Estimated by a model fitted to DFT

{"formula": "bixbyite In2O3", "case": "F_O-La_In pair", "xc": "surrogate HSE06", "fixed-charge binding energy for F_O(+1) + La_In(0) → F_O–La_In(+1) [eV]": 0.16}
{"formula": "diamond cubic Si", "case": "Pd on Si's site next to Sn on Si's site", "xc": "estimated HSE06", "binding energy (positive if they attract) (Pd_Si(+2) + Sn_Si(0) → Pd_Si–Sn_Si(+2)) [eV]": 0.24}
{"formula": "4H-SiC", "case": "F on C's site next to interstitial Cl", "xc": "ML-estimated HSE06", "binding energy evaluated at the valence band's top [eV]": -0.01}
{"formula": "m-HfO2", "case": "Ni_i interstitial beside a Mo_Hf substitution", "xc": "ML-predicted HSE06", "fixed-charge binding energy (q = -4) [eV]": 0.85}
{"formula": "quartz (SiO2)", "sg": "P3221", "case": "complex of Ca substituting for Si and Na at a Si site", "xc": "ML-HSE06", "binding energy with pair and constituents neutral [eV]": 1.76}
{"formula": "CuAu-type InGaAs2", "case": "N on As's site next to Sn on In's site, an ordered alloy", "xc": "surrogate HSE06", "energy released by the reaction N_As(0) + Sn_In(+1) + 2 e⁻ → N_As–Sn_In(-1) [eV]": -0.01}
{"formula": "zinc-blende GaAs", "case": "single B atom replacing Ga as a nearest neighbour of S occupying one As site", "xc": "ML-HSE06", "energy lowering upon pairing, B_Ga(0) + S_As(+1) → B_Ga–S_As(+1) [eV]": -0.27}
{"formula": "cubic Sc2O3", "case": "first-neighbour pair formed by an interstitial Cu atom and the Zr-on-Sc substitution", "xc": "surrogate HSE06", "energy released by the reaction Zr_Sc(+1) + Cu_i(+1) → Zr_Sc–Cu_i(+2) [eV]": -0.12}
{"formula": "wurtzite ZnO", "case": "Al_Zn-S_O complex", "xc": "ML-predicted HSE06", "binding energy at E_F = mid-gap [eV]": -0.33}
{"formula": "corundum (Al2O3)", "case": "Fe_Al-Si_O complex", "xc": "surrogate HSE06", "binding energy with the Fermi level at the conduction band's bottom [eV]": -0.29}
{"formula": "Hf0.5Zr0.5O2 in hafnia's polar orthorhombic form, with Hf and Zr in alternate (001) planes", "case": "Cd occupying one Zr site with I substituting for O as its nearest neighbour", "xc": "estimated HSE06", "neutral-state association energy [eV]": 5.51}
{"formula": "2H-MoS2", "sg": "P63/mmc", "case": "complex of C replacing a S atom and substitutional In on the Mo sublattice", "xc": "ML-predicted HSE06", "binding energy (positive if they attract) (Fermi level at mid-gap) [eV]": 0.28}
{"formula": "alpha-quartz GeO2", "case": "extra, interstitial K atom beside a Fe atom occupying a Ge site", "xc": "estimated HSE06", "binding energy of the complex formed via Fe_Ge(+1) + K_i(+1) → Fe_Ge–K_i(+2) [eV]": -0.32}
{"formula": "monoclinic ZrO2", "sg": "P21/c", "case": "Ti_Zr substitutional defect directly beside the P_O substitutional defect", "xc": "ML-estimated HSE06", "binding energy of the complex formed via P_O(-1) + Ti_Zr(0) → P_O–Ti_Zr(-1) [eV]": 0.64}
{"formula": "MgO", "sg": "Fm-3m", "case": "extra, interstitial Cl atom beside substitutional C on the Mg sublattice", "xc": "ML-predicted HSE06", "reaction energy gain for C_Mg(0) + Cl_i(-1) → C_Mg–Cl_i(-1) [eV]": 2.59}
{"formula": "tetragonal SrTiO3", "case": "Cu on Sr's site next to Ge on Sr's site", "xc": "ML-predicted HSE06", "binding energy (positive if they attract) (Cu_Sr(-1) + Ge_Sr(+2) → Cu_Sr–Ge_Sr(+1)) [eV]": 0.36}
{"formula": "wurtzite GaN", "case": "Fe atom at an interstitial site next to a H atom at an interstitial site", "xc": "estimated HSE06", "neutral binding energy [eV]": 1.62}
{"formula": "2H-AlN", "case": "single Li interstitial with one Fe atom in place of a host Al atom as its nearest neighbour", "xc": "ML-predicted HSE06", "charge-neutral pair binding energy [eV]": 3.28}
{"formula": "β-Ga2O3", "case": "zinc at a gallium site beside germanium on the gallium site", "xc": "ML-predicted HSE06", "binding energy with the Fermi level at the conduction band's bottom [eV]": 0.52}
{"formula": "InGaZnO4", "sg": "P2/m", "case": "Zn on Ga's site next to interstitial vanadium (V, which isn't a vacancy), an ordered alloy", "xc": "surrogate HSE06 hybrid DFT", "binding energy of the complex (isolated defects minus complex) for Zn(Ga)′ + vanadium(i)• ⇌ (Zn(Ga)–vanadium(i))× [eV]": 0.8}
{"formula": "zinc-blende ZnS", "case": "La_Zn-Sn_Zn complex", "xc": "surrogate HSE06", "binding energy (positive if they attract) (La_Zn(+1) + Sn_Zn(-2) → La_Zn–Sn_Zn(-1)) [eV]": 0.99}
{"formula": "C", "sg": "Fd-3m", "case": "complex of O replacing a C atom and Sc on the C site", "xc": "ML-estimated HSE06", "defect-pair binding energy for O_C(+1) + Sc_C(0) → O_C–Sc_C(+1) [eV]": 4.88}
{"formula": "hexagonal La2O3", "case": "C interstitial beside La replacing an O atom", "xc": "ML-estimated HSE06", "pair binding energy for a Fermi level at mid-gap [eV]": 0.45}
{"formula": "cassiterite (SnO2)", "case": "single C atom replacing O adjacent to interstitial Cr", "xc": "estimated HSE06", "binding energy evaluated at mid-gap [eV]": -0.52}
{"formula": "HfSiO4", "sg": "I41/amd", "case": "tungsten on the silicon site paired with interstitial copper", "xc": "surrogate HSE06", "binding energy with pair and constituents neutral [eV]": 1.61}
{"formula": "2H-WS2", "sg": "P63/mmc", "case": "Mo at a site normally held by W and Fe occupying one W site on neighbouring sites", "xc": "ML-predicted HSE06", "stabilization energy of the pair in Fe_W(0) + Mo_W(0) → Fe_W–Mo_W(0) [eV]": -0.12}
{"formula": "zinc-blende SiGe", "case": "O_Ge-P_Ge pair, an ordered alloy", "xc": "ML-HSE06", "binding energy (positive if they attract) (O_Ge(0) + P_Ge(+1) → O_Ge–P_Ge(+1)) [eV]": 0.56}
{"formula": "Ge-I", "case": "Te occupying one Ge site immediately neighbouring one N atom in place of a host Ge atom", "xc": "estimated HSE06", "binding energy (Fermi level at the valence band's top) [eV]": 1.08}